According to ML-r2SCAN, Ni<sub>44</sub>Co<sub>22</sub>B<sub>23</sub>Zr<sub>11</sub> glass (remark: a learned potential made the glass; the modulus is about 15% above a fully relaxed glass's) has a Young modulus of 151 GPa.
At the ML-r2SCAN level, orthorhombic intermetallic La<sub>3</sub>Cu<sub>4</sub>Ga<sub>4</sub> (#71) shows an estimated E<sub>g</sub> of 0.0 eV.
At the ML-r²SCAN+D3 level, Sb<sub>35</sub>Si<sub>12</sub>Se<sub>32</sub>Te<sub>21</sub> glass (remark: a learned potential made the glass) shows an estimated band gap (tail states excluded) of 1.4 eV.
At the ML-r2SCAN level, monoclinic intermetallic Ti<sub>3</sub>Rh<sub>2</sub>Ag<sub>3</sub> (#10) shows an ω<sub>p</sub> of 2.8 eV.
According to ML-r²SCAN with HSE06 band edges, Hf2Cu on β-Ga2O3(001) (remark: this method failed a lab check) has a Schottky barrier height for electrons of -0.1 eV.
According to ML-HSE06 + SOC, the junction between In<sub>0.1875</sub>Al<sub>0.8125</sub>As<sub>0.5</sub>P<sub>0.5</sub> and In<sub>0.8125</sub>Al<sub>0.1875</sub>As<sub>0.875</sub>P<sub>0.125</sub> on a (001) In<sub>0.125</sub>Al<sub>0.875</sub>As substrate (remark: this method failed a lab check) has an E<sub>c</sub>(second layer) - E<sub>c</sub>(first layer) of -0.4 eV.
According to ML-PBEsol, cubic niobium cobalt nitride Nb<sub>4</sub>Co<sub>2</sub>N (111) (#227) has an E<sub>vac</sub> − E<sub>F</sub> of 4.0 eV.
At the ML-r2SCAN level, tetragonal intermetallic Ni<sub>6</sub>PtRh<sub>2</sub> (112) (#139) shows an E<sub>surf</sub> of 2.1 J/m^2.
According to ML-r2SCAN, rhombohedral intermetallic BaYPd<sub>3</sub> (#160) has an estimated E<sub>g</sub> of 0.0 eV.
According to ML-r²SCAN+rVV10, monoclinic NaScP<sub>2</sub>O<sub>7</sub> (001) (#14) has an E<sub>surf</sub> of 0.8 J/m^2.
At the ML-r2SCAN level, 69.2SrO-20.9SiO<sub>2</sub>-9.9La<sub>2</sub>O<sub>3</sub> glass (mol%) (remark: a learned potential made the glass) shows an estimated E<sub>g</sub> (with band tails) of 3.5 eV.
At the ML-r2SCAN level, hexagonal Yb<sub>2</sub>Hf<sub>2</sub>Si<sub>4</sub>Ge<sub>2</sub>Pd<sub>5</sub> (#194) shows an ω<sub>p</sub> of 2.7 eV.
At the ML-r²SCAN+rVV10 level, orthorhombic Ga<sub>3</sub>Te<sub>2</sub>Se (#63) shows a hole effective mass m<sub>p</sub>* of 0.4 m_e.
At the ML-r²SCAN+rVV10 level, monoclinic C<sub>4</sub>H<sub>7</sub>CaIN<sub>2</sub>OS<sub>2</sub> (#14) shows an electron effective mass m* of 4 m_e.
According to ML-r²SCAN+rVV10, rhombohedral NaPrAt<sub>6</sub> (#146) has a formation energy per atom of -1.0 eV atom⁻¹.
According to ML-PBEsol, the (114) surface of Ba2Pd2Ga (Immm) has an E<sub>surf</sub> of 0.6 J/m^2.
At the ML-G0W0 from HSE06 with spin-orbit coupling level, rhombohedral silver bismuth molybdenum selenide AgBiMo<sub>2</sub>Se<sub>6</sub> (#146) shows an estimated E<sub>g</sub> of 0.8 eV.
According to ML-r²SCAN+U, a neutral O vacancy in Mn2HfO6 (P42/mnm) (O-rich) has a formation energy of 2.8 eV.
According to ML-r2SCAN, orthorhombic intermetallic Mg<sub>2</sub>Zr<sub>8</sub>Ag<sub>13</sub>Sn (#65) has a modulus of elasticity in shear of 34 GPa.
At the ML-r2SCAN level, monoclinic scandium technetium oxide Sc<sub>2</sub>TcO<sub>5</sub> (#15) (for T = 300 K) shows an isotopically pure κ<sub>ph</sub> of 9 W/m·K.
At the ML-r²SCAN+rVV10 level, the NdCd(100)/FeNi<sub>3</sub>(100) interface (remark: this method failed a lab check) shows a separation work of 3.4 J/m^2.
At the ML-r²SCAN+rVV10 level, the NbGa<sub>3</sub>(001)/hexagonal GaN(11-20) interface (remark: this method failed a lab check) shows a separation work of 2.5 J/m^2.
According to ML-r2SCAN, orthorhombic intermetallic BaMg<sub>5</sub>In<sub>2</sub> (100) (#71) has an E<sub>vac</sub> − E<sub>F</sub> of 3.5 eV.
At the ML-r²SCAN+rVV10 level, bilayer ScSe3 (remark: this method failed a lab check) shows an interfacial work of separation of 0.38 J/m^2.